Values estimated by a neural network for known or invented materials (not calculations)

formula; space group; case; theory; E_f [eV]
Yb4Al2Sb18Te18O3; P2221; neutral O vacancy, O-rich; ML-r²SCAN; 4.19